1. ZrSc8(301) in I4/mmm: ML-r²SCAN DFT-r2SCAN CO adsorption energy -3.75 eV